Surrogate-model predictions

## La(111) on a Mo₂C(110) substrate
estimated r2SCAN+rVV10 results
remark: this method has passed no lab check, and failed one on pairs that react
interface separation energy: 3.34 J m-2

## AlN(101̄0) with a Co₂Al₉(011) overlayer
estimated r2SCAN+rVV10 results
remark: this method failed a lab check: work of separation
work of separation per unit area: 2.27 J m-2